Learned estimates of DFT results for known or invented materials.

- triclinic C13H20N2O in P-1, neutral V_{H}, H-rich growth conditions: ML-r2SCAN formation energy 1.7 eV
- monoclinic Li4Nd2S7Zr in C2/m, neutral V_{S}, S-rich growth conditions: ML-r2SCAN formation energy 4.1 eV
- tetragonal Al4MnSe8Zn in P-4, neutral V_{Se}, Se-rich growth conditions: ML-r2SCAN+rVV10 formation energy 3.5 eV
- hexagonal GaRh3Tc4 in P-6m2, neutral V_{Ga}, Ga-rich growth conditions: ML-r2SCAN formation energy 2.4 eV
- orthorhombic GeSb2Y in Cmcm, neutral V_{Sb}, Sb-rich growth conditions: ML-r2SCAN+rVV10 formation energy 0.7 eV
- Y4Cr2Si2C3N6 in P4mm, neutral C vacancy, C-rich: ML-r2SCAN formation energy 0.6 eV
- cubic GeIn4Se4 in Pa-3, neutral V_{Ge}, Ge-rich growth conditions: ML-r2SCAN+rVV10 formation energy 2.9 eV
- monoclinic Hf2N4Sc3 in C2/m, neutral V_{N}, N-rich growth conditions: ML-r2SCAN formation energy 4.5 eV
- tetragonal CoPdSn in P4/nmm, neutral V_{Pd}, Pd-rich growth conditions: ML-r2SCAN formation energy 0.8 eV
- Y2ZnN in Cmcm, neutral Zn vacancy, Zn-rich: ML-r2SCAN formation energy 1.5 eV
- orthorhombic AgAuMn4P2Sc4 in Immm, neutral V_{P}, P-rich growth conditions: ML-r2SCAN formation energy 4.0 eV
- cubic GaRh3 in Pm-3m, neutral V_{Ga}, Ga-rich growth conditions: ML-r2SCAN formation energy 3.1 eV
- rhombohedral Ga3MnO6 in R-3, neutral V_{O}, O-rich growth conditions: ML-r2SCAN formation energy 4.0 eV
- tetragonal CaN4Th4 in I4/m, neutral V_{N}, N-rich growth conditions: ML-r2SCAN formation energy 4.1 eV
- tetragonal MgPt in P4/mmm, neutral V_{Mg}, Mg-rich growth conditions: ML-r2SCAN formation energy 2.7 eV
- orthorhombic BPd2Pt in C222_1, neutral V_{Pt}, Pt-rich growth conditions: ML-r2SCAN formation energy 1.6 eV
- tetragonal Er4SeSm5 in I4/m, neutral V_{Se}, Se-rich growth conditions: ML-r2SCAN+rVV10 formation energy 4.8 eV
- C6H8O6 in P21, neutral O vacancy, O-rich: ML-r2SCAN formation energy 2.6 eV
- triclinic Bi7O13 in P-1, neutral V_{Bi}, Bi-rich growth conditions: ML-r2SCAN+U formation energy 5.1 eV
- RuONCl3 in Cmcm, neutral N vacancy, N-rich: ML-r2SCAN formation energy 1.9 eV
- Sc2Ge2O7 in C2/m, neutral Ge vacancy, Ge-rich: ML-r2SCAN formation energy 9.5 eV
- tetragonal Be3Cu2Rh in P4/mmm, neutral V_{Cu}, Cu-rich growth conditions: ML-r2SCAN formation energy 1.2 eV
- tetragonal FeO2 in P4/ncc, neutral V_{Fe}, Fe-rich growth conditions: ML-r2SCAN+U formation energy 7.0 eV
- rhombohedral SnSr3Te4 in R-3m, neutral V_{Te}, Te-rich growth conditions: ML-r2SCAN formation energy 3.7 eV